Estimates, from a fitted model

# ML-estimated dielectric constant; ML-estimated energy gap [electron volts]; ML-estimated hardness [GPa]; ML-estimated volume per atom V₀ [Å³]
Hg2BaO2F2: 12 2.98 2.03 17.39
Lu2Cs4O5: 12 3.73 2.83 22.8
Gd7CrBa3O15: 21 3.54 7.0 15.26
Cs5Al2F11: 6.5 9.32 1.79 20.1
ZnP2S6: 7.3 2.68 1.74 23.3
NbSnYTe6: 24 0.34 1.71 30.0
Pd2ReGe2O8: 9 1.64 7.4 12.66
ordered Mg0.25Cd0.75O (Fm-3m): 16 2.78 5.1 12.12
Ni4V7RbO22: 10 1.70 6.1 12.97
Sm2Sr3B4O12: 12 5.92 6.7 12.60
VS2F: 11 1.10 2.98 16.57
Ca2O6WZn: 23 3.61 7.6 11.70
NbTiEuO6: 34 3.50 8.0 12.20
SrCoW2O6: 16 1.07 10.2 11.75
SrHf0.52Ti0.48O3: 59 3.49 10.3 12.82
Ga2Ca3Br2O5: 10 4.61 3.43 16.84
NbTiDyO6: 27 3.62 7.1 12.03
Ba2Ge2CN5: 12 3.50 6.5 16.17
Ba6Bi4O19Sb2Ta4: 41 1.82 4.98 17.56
Y0.13Pd0.87O1.943: 18 0.83 10.7 10.98
NbSmSr2S6: 29 1.49 2.97 23.2
ReSr3K2Br9Cl3: 7.3 2.46 0.73 31.5
CuBa2Si2S7: 9 2.95 2.84 24.5
Ba1.98Sr0.02YNbCe0.016O6.032: 43 3.81 7.3 15.03
Ba2DyNbCe0.0072Pr0.0108O6.04: 41 3.76 7.3 15.13
NdSr4B3O10: 11 5.77 5.9 13.95
CaZrGe3O9: 11 5.34 7.7 13.50
Zr0.93Te0.07PbO3: 110 3.51 5.3 14.54
Hf3Sr7Ge4O21: 18 4.93 10.1 12.50
InEuO3: 17 3.16 9.1 13.53
AlCoO3: 11 2.43 21.1 8.56
RbSb2TaO6: 22 3.40 3.76 17.54